Machine-learning estimates, not calculations

According to surrogate r2SCAN+rVV10, CuAl2 (110) on a ThRh3 (100) substrate has a work of separation of 5.88 J/m2.
At the surrogate r2SCAN+rVV10 level, YAg (100) on a SiO2 (001) [I-42d] substrate (remark: this method failed a lab check: work of separation) shows a work of separation of 3.46 J/m2.
At the surrogate r2SCAN+rVV10 level, CoGe (100) on a Pt2Si (101) substrate shows a work of separation of 2.67 J/m2.
According to surrogate r2SCAN+rVV10, P42/mnm RuO2(101) on P42/mnm GeO2(110) (remark: this method failed a lab check: work of separation) has a work of separation of 0.99 J/m2.
At the surrogate r2SCAN+rVV10 level, YSe (100) on a Mo2B (101) substrate shows a work of separation of 2.02 J/m2.
At the surrogate r2SCAN+rVV10 level, NbAs (001) on a NdS2 (100) substrate (remark: this method failed a lab check: work of separation) shows a work of separation of 1.98 J/m2.
At the surrogate r2SCAN+rVV10 level, Pm (0001) on a TaB2 (10-12) substrate shows a work of separation of 3.45 J/m2.
At the surrogate r2SCAN+rVV10 level, LaCd (100) on a Pt5Se4 (001) substrate shows a work of separation of 3 J/m2.
At the surrogate r2SCAN+rVV10 level, Ag3PS4 (100) on a SnS (100) substrate shows a work of separation of 0.39 J/m2.
According to surrogate r2SCAN+rVV10, Nb4O5 (100) on a RuAl (110) substrate has a work of separation of 3.66 J/m2.
According to surrogate r2SCAN+rVV10, VN (100) on a TiAlN2 (110) [rock salt (100)] substrate has a work of separation of 3.72 J/m2.
According to surrogate r2SCAN+rVV10, PdAs2 (111) on a FeRh (111) substrate has a work of separation of 3.25 J/m2.
According to surrogate r2SCAN+rVV10, CuSe2 (101) on an orthorhombic CaSnO3 (010) substrate (remark: this method failed a lab check: work of separation) has a work of separation of 0.56 J/m2.
According to surrogate r2SCAN+rVV10, Cmcm Fe3Al2Si4(010) on P42/nmc ZrO2(100) (remark: this method failed a lab check: work of separation) has a work of separation of 2.61 J/m2.
According to surrogate r2SCAN+rVV10, Ti3Ge (101) on a Ba3MgNb2O9 (0001) substrate (remark: this method failed a lab check: work of separation) has a work of separation of 2.07 J/m2.
According to surrogate r2SCAN+rVV10, V2B3 (010) on a TiPtSn (110) substrate (remark: this method failed a lab check: work of separation) has a work of separation of 3.75 J/m2.
At the surrogate r2SCAN+rVV10 level, P42/mnm Ti2N(111) on Cmcm TaB(111) shows a work of separation of 4.43 J/m2.
According to surrogate r2SCAN+rVV10, ScB2 (10-11) on a Li2O (111) substrate (remark: this method failed a lab check: work of separation) has a work of separation of 0.87 J/m2.
At the surrogate r2SCAN+rVV10 level, VP (10-10) on a ZrAl3 (001) substrate shows a work of separation of 2.64 J/m2.
According to surrogate r2SCAN+rVV10, FeNi3 (111) on a Ru (0001) substrate has a work of separation of 4.76 J/m2.
At the surrogate r2SCAN+rVV10 level, PtCoO2 (01-12) on a hexagonal NbN (10-11) substrate shows a work of separation of 3.64 J/m2.
At the surrogate r2SCAN+rVV10 level, PrPt2 (100) on a LaMg3 (100) substrate shows a work of separation of 3.12 J/m2.
According to surrogate r2SCAN+rVV10, Fm-3m Ag(111) on Pnma PtGe(011) has a work of separation of 1.74 J/m2.
According to surrogate r2SCAN+rVV10, Pt2Si (101) on a TiSi (210) substrate has a work of separation of 2.7 J/m2.